Estimated by a model fitted to DFT

Q: What does estimated HSE06 give for the Hf monovacancy directly beside Ni at an interstitial site in monoclinic HfO2 (remark: shallow levels aren't counted)?
A: The transition level above valence band (-1/-2) is 1.97 eV.

Task: estimate the ML-predicted HSE06 result for As on the N site paired with interstitial Be in wurtzite AlN (P63mc) (remark: shallow levels aren't counted).
Answer: position of the +2/0 level above the VBM 3.79 eV